Surrogate-model predictions

compound, space group, case, functional, remark, result
monoclinic ZrO2, -, P on O's site next to interstitial Co, surrogate HSE06, -, pair binding energy (P_O(-1) + Co_i(+2) → P_O–Co_i(+1)) 1.13 eV
HfZrO4, Pc, "Re occupying one Hf site with an interstitial Mn atom as its nearest neighbour, an ordered alloy", ML-predicted HSE06, shallow levels aren't counted, +7/+6 transition level relative to the CBM (downward) 4.51 eV
Pt, -, "Hf_Pt–V_Pt pair, fcc", ML-estimated r2SCAN, -, rate-limiting migration barrier 1.67 eV
Si, -, "diffusing Pd interstitials carrying total charge +2, diamond-cubic", estimated HSE06, -, migration energy 0.64 eV
antiferrodistortive SrTiO3, -, one Li atom in place of a host Ti atom paired with Ag at a site normally held by Ti at nearest-neighbour distance, estimated HSE06, -, binding energy for Ag_Ti(+1) + Li_Ti(-1) → Ag_Ti–Li_Ti(0) 0.67 eV
cassiterite (SnO2), -, Se_O substitution beside substitutional La on the Sn sublattice, ML-estimated HSE06, -, neutral complex dissociation energy 1 eV
3C-SiC, -, antimony replacing a silicon atom beside indium replacing a carbon atom, ML-predicted HSE06, -, energy gain upon In_C(+1) + Sb_Si(+1) → In_C–Sb_Si(+2) -0.26 eV
monoclinic HfO2, -, "substitutional Ta on the Hf sublattice paired with an extra, interstitial Cu atom", estimated HSE06, shallow levels aren't counted, ε(+1/0) referenced to the valence band edge 4.68 eV